Neural-network predictions (not first-principles results).

compound; space group; case; functional; remark; result
Al2NaGeAs; P-3m1, No. 164; (01-12) surface; ML-r2SCAN+rVV10; -; valence band maximum below the vacuum level 3.92 eV
amorphous lanthanum-indium-germanium-selenium (37 at.% La, 6 at.% In, 43 at.% Ge and 14 at.% Se); -; -; ML-r2SCAN+rVV10; a learned potential made the glass; density (d) 6.16 g/cm³
Nb3Pt on SiGe(110); -; -; ML-DFT (r2SCAN); -; interface energy 0.48 J m-2
Zn(0001) on HfO2(111) (baddeleyite structure); -; -; ML-r2SCAN+rVV10; this method failed a lab check; ideal work of separation (W_sep) 0.60 J m-2